Q: What does ML-r2SCAN+rVV10 give for SrTlSbCl₆ (space group P312, trigonal)?
A: The predicted band-gap energy is 3.32 eV.

Q: What does ML-GW (G₀W₀@HSE06) give for ZnNa₄O₃ (space group P2₁/c, monoclinic)?
A: The predicted band-gap energy is 4.57 eV.

Q: What does ML-r2SCAN+rVV10 give for Os₂GeSi₂ (space group Pbcn, orthorhombic) (temperature: 300)?
A: The directionally averaged lattice thermal conductivity κl at 300 K for a monoisotopic composition (Peierls–Boltzmann equation, r2SCAN) is 5.3 W/(m·K).

Task: estimate the ML-r2SCAN+rVV10 result for the (111) surface of SnS (space group Pm-3m).
Answer: work function φ 4.62 eV

Task: estimate the ML-r2SCAN+rVV10 with HSE06 band edges result for the La-ended La₂SiO₅(010)/CuPd(110) interface.
Answer: barrier height ΦBn 2.89 eV

Task: estimate the ML-r2SCAN+rVV10 with HSE06 band edges result for β-Ta₂N(11-2-1)/SnSe(100) [Pnma] (remark: this method failed a lab check).
Answer: barrier height ΦBn 0.03 eV

Task: estimate the ML-r2SCAN result for the (111) surface of NiRhGe (space group Pnma).
Answer: surface energy per unit area 1.78 J/m2

Task: estimate the ML-r2SCAN result for V_Cr⁰ in Cr₅Ge₃B (space group P6₃/mcm, hexagonal) (at the Cr-rich extreme).
Answer: ΔEf 0.68 eV